Predictions of a model fitted to DFT for possibly hypothetical materials

1. HfBiCa₂O₆ (space group P2₁/c): ML-r²SCAN C44 77 GPa